Formula; Symmetry; Theory; Permittivity at 633 nm (ε2)
Hf4Al3Zn8Ga3Ag2; P-4m2; ML-r2SCAN; 24.2